Surrogate-model predictions

Compound	Theory	Remark	Work of separation [J/m²]
V₃Sb(111) [Pm-3n]/RhSi(111) [P2₁3]	ML-estimated r2SCAN+rVV10	-	4.9
Pnma PtSi(011) on I41/a BaWO4(101)	ML-estimated r2SCAN+rVV10	this method failed a lab check: work of separation	0.8
LaRh₂(100) [Fd-3m]/TaAs(001) [I4₁md]	ML-estimated r2SCAN+rVV10	-	3.9
HfSiO₄(100) [I4₁/amd]/RbN₃(001) [I4/mcm]	ML-estimated r2SCAN+rVV10	-	1.1
RbHoSe₂(10-14) [R-3m]/KHoS₂(10-11) [R-3m]	ML-estimated r2SCAN+rVV10	-	0.4
TbHg(111) [Pm-3m]/Ru₇B₃(10-10) [P6₃mc]	ML-estimated r2SCAN+rVV10	-	4.1
Co₂Si(100) [Pnma]/RbLuO₂(10-14) [R-3m]	ML-estimated r2SCAN+rVV10	this method failed a lab check: work of separation	1.7
Hf₅Te₄(100) [I4/m]/Cu₂O(110) [Pn-3m]	ML-estimated r2SCAN+rVV10	this method failed a lab check: work of separation	1.3
MgTa₂O₆(100) [P4₂/mnm]/SrTe(100) [Fm-3m]	ML-estimated r2SCAN+rVV10	-	0.8
Pd₃Sn(111) [Pm-3m]/TmTl(100) [Pm-3m]	ML-estimated r2SCAN+rVV10	-	3.2
VIr₃(110) [Pm-3m]/Y₃Ge₅(010) [Fdd2]	ML-estimated r2SCAN+rVV10	-	3.7
Bi₂O₂Se(103) [I4/mmm]/KrF₂(112) [I4/mmm]	ML-estimated r2SCAN+rVV10	-	1.4
Cr(110)/Mn5Si3-type Ti₅Si₃(10−10) interface	ML-estimated r2SCAN+rVV10	this method has passed no lab check, and failed one on pairs that react	4.5
P6/mmm HfB2(11-20) on P-1 HfZrO4(101) [baddeleyite (-101)]	ML-estimated r2SCAN+rVV10	this method failed a lab check: work of separation	3
GdAlO₃(100) [Pnma]/Sr₃P₂O₈(01-12) [R-3m]	ML-estimated r2SCAN+rVV10	-	1.9
PdGa(111) [P2₁3]/InSe(0001) [P6₃/mmc]	ML-estimated r2SCAN+rVV10	this method failed a lab check: work of separation	1
Pt(001)/molybdenum disilicide-type MoSi₂(101) interface	ML-estimated r2SCAN+rVV10	this method has passed no lab check, and failed one on pairs that react	4.7
LaSn₃(111) [Pm-3m]/Sm₂O₂Te(101) [I4/mmm]	ML-estimated r2SCAN+rVV10	this method failed a lab check: work of separation	0.8
Sn(100)/bismite-type Bi₂O₃(010) interface	ML-estimated r2SCAN+rVV10	this method failed a lab check: a work of adhesion's change between two substrates	0.6
Au(001)/SiC(110) (zinc blende type) interface	ML-estimated r2SCAN+rVV10	this method failed its lab check	2.4
TaMoN(001) [P4/nmm]/Ta₂Ni(211) [I4/mcm]	ML-estimated r2SCAN+rVV10	-	3
Fm-3m HoS(100) on Pm-3m MgAu(100)	ML-estimated r2SCAN+rVV10	-	1.4
Mg(10-11) [P6₃/mmc]/Mo₂GaC(0001) [P6₃/mmc]	ML-estimated r2SCAN+rVV10	-	3.1
Bi₂O₂S(110) [Pnnm]/AlNbO₄(001) [C2/m]	ML-estimated r2SCAN+rVV10	-	1